Approximate values from a learned model for materials that may not exist:

Calculations on the PtRu/HfO<sub>2</sub> interface with ML-r2SCAN (remark: a learned potential made the glass) yield an unrelaxed work of adhesion of 1.76 J/m^2.

With ML-r2SCAN, we obtain for the NiPd/HfO<sub>2</sub> interface, with 7 O/nm² at the interface (remark: a learned potential made the glass) an unrelaxed work of adhesion of 2.37 J/m^2.